Learned estimates of DFT results for real and hypothetical materials:

CrCu2As2PO15 in C2/c; ML-r²SCAN+U; vibrational free energy (298 K): 54 meV/atom